ML estimates for known or invented materials (not first-principles results)

ML-r2SCAN on a learned potential's paths run on GeO4Zn2 in Imma, O vacancy (V_{O}) diffusion, ion charge: -2, path: the easiest finished: migration barrier = 1.02 eV
ML-DFT-r2SCAN run on Au8ErLa14Pt49 in P3m1 (remark: 4f levels left out) finished: predicted band gap = 0.00 eV
ML-DFT-r2SCAN run on Sr2WN3 in C2/m finished: static dielectric constant = 15.4
ML-r2SCAN+rVV10 run on amorphous Zn41Ga34Ge25 oxide (remark: a learned potential made the glass) finished: formation energy = -1.78 eV/atom
ML-r2SCAN+rVV10 run on amorphous Ba60Ca40 oxide (remark: a learned potential made the glass) finished: Young's modulus = 43.1 GPa
ML-DFT-r2SCAN run on (111)-oriented AlGaTe2 surface in C2/c, from the bulk band edges finished: ionization energy = 4.94 eV
ML-r2SCAN with HSE06 band edges run on BaSi6 on H-terminated diamond(110) (remark: this method failed a lab check) finished: electron barrier = 4.16 eV
ML-r2SCAN with HSE06 band edges run on TiS on ZnO(000-1) (remark: this method failed a lab check) finished: electron barrier = 0.06 eV
ML-DFT-HSE06 run on CaMg7S16Te4Zn12 in Cm finished: predicted band gap = 2.67 eV
ML-r2SCAN+rVV10 run on CoSi(100) (P213) on a ZrSe3(001) (P21/m) substrate (remark: this method failed a lab check) finished: work of separation = 0.99 J/m²
ML-DFT-r2SCAN run on Fe60B27Lu13 glass (remark: a learned potential made the glass) finished: formation energy = -0.07 eV/atom
ML-DFT-r2SCAN run on (100)-oriented AuCaSbSr surface in P4/nmm finished: ionization energy = 3.39 eV
ML-r2SCAN+rVV10 run on (010)-oriented GaRbS2 surface in Pmn21 finished: ionization energy = 4.04 eV
ML-r2SCAN+rVV10 run on SnO2-In2O3-WO3 glass (molar ratio 74.7:9.9:15.4) (remark: a learned potential made the glass) finished: Young's modulus = 111 GPa
ML-DFT-HSE06 run on (201)-oriented As3Ca2Cd2 surface in C2/m, from the bulk band edges finished: ionization energy = 3.56 eV
ML-r2SCAN+rVV10 with HSE06 band edges run on Cu3Al(001) (Pmmn)/Ba3P14(011) (P21/c) interface (remark: this method failed a lab check) finished: electron barrier = 0.85 eV
ML-DFT-r2SCAN run on C3Cr4Ga3Y2 in C2/c finished: shear modulus = 98 GPa
ML-DFT-r2SCAN run on N81Mo15Fe4 glass (remark: a learned potential made the glass) finished: formation energy = -0.13 eV/atom
an ML model of the study of a defect (r2SCAN, against HSE06's band edges, with one trapped carrier's self-interaction removed) run on O4ScTa in P2/c, interstitial B (remark: further charges may be stable) finished: defect's formation energy in mid-gap, under the growth that favours it = -0.57 eV
ML-r2SCAN+rVV10 with HSE06 band edges run on CaTe(100) (Fm-3m) on top of RbHoS2(10-14) (R-3m) (remark: 4f levels left out) finished: valence offset (film less substrate) = 1.25 eV
ML-DFT-r2SCAN run on manganese in rhodium at 650 K finished: free energy of segregation to grain boundaries = -0.13 eV
ML-r2SCAN with HSE06 band edges run on gudmundite (FeSSb), P replacing S (remark: further charges may be stable) finished: transition level above valence band (0/-1) = 0.61 eV
ML-r2SCAN+rVV10 with HSE06 band edges run on AlSb in P63mc, Mn replacing Al, under the most favorable growth conditions for the defect (remark: further charges may be stable) finished: formation energy with Fermi level in mid gap = 0.35 eV
ML-DFT-r2SCAN run on Ca7Mo8O32Pb in Pmmn finished: bulk modulus = 74 GPa
ML-r2SCAN+rVV10 run on I-42d CuGaS2(101) on P-3m1 PtSe2(0001) (remark: this method failed a lab check) finished: work of separation = 0.34 J/m²
ML-r2SCAN+U run on Ca4Li3ScO12 in R-3m (remark: without LO-TO splitting) finished: highest zone-center phonon = 944 cm⁻¹
ML-r2SCAN+rVV10 run on Bi4La2Sn in I4/mmm finished: plasma frequency = 5.41 eV
ML-r2SCAN with HSE06 band edges run on CaGe on 4H-SiC(000-1) (remark: this method failed a lab check) finished: electron barrier = 2.56 eV
ML-r2SCAN+rVV10 with HSE06 band edges run on Cu(111) in contact with SnO(001) finished: electron barrier = -0.34 eV
ML-DFT-HSE06 run on FeIr2LaPd4 in P4/mmm finished: predicted band gap = 0.00 eV
ML-DFT-r2SCAN run on amorphous Si79Y21 oxynitride with 5% N (remark: a learned potential made the glass) finished: formation energy = -2.97 eV/atom
an ML model of a learned potential run on Al2O3-La2O3-GeO2-SrO glass (molar ratio 45.4:22.7:18.5:13.4) finished: density = 4.19 g/cm³